Bi2La4S9 in P-3c1 by ML-DFT-r2SCAN => total (electronic + ionic) dielectric constant 23.1
ErLiW2O8 in C2/m by ML-DFT-HSE06 => total (electronic + ionic) dielectric constant 15.1
BaBi3O4TeI in Pmn21 by ML-DFT-r2SCAN => total (electronic + ionic) dielectric constant 35.8
SrGeTeO6 in P-31c by ML-DFT-r2SCAN => total (electronic + ionic) dielectric constant 9.1
Mg2NiH6 in P-31m by ML-r2SCAN+U, with HSE06's ε∞ => total (electronic + ionic) dielectric constant 10.3
GaNbO4 (gallium niobate) in Cc by ML-r2SCANh => total (electronic + ionic) dielectric constant 19.2
Gd6Zn3Si3Ni22O42 in P-1 by ML-r2SCAN+U, with HSE06's ε∞ => total (electronic + ionic) dielectric constant 12.8
Th2Mo13Se4S15 in Pbcn by ML-r2SCAN and r2SCAN+rVV10 => total (electronic + ionic) dielectric constant 21.9
Zr3N4 (zirconium(IV) nitride) in Fd-3m by ML-DFT-r2SCAN => total (electronic + ionic) dielectric constant 88
Bi2ZrO5 in Pnma by ML-DFT-r2SCAN => total (electronic + ionic) dielectric constant 72
Ca2Bi2O2Te3 in C2/m by ML-DFT-r2SCAN => total (electronic + ionic) dielectric constant 52.5
KHfF5 in P21/c by ML-PBE0 => total (electronic + ionic) dielectric constant 7.7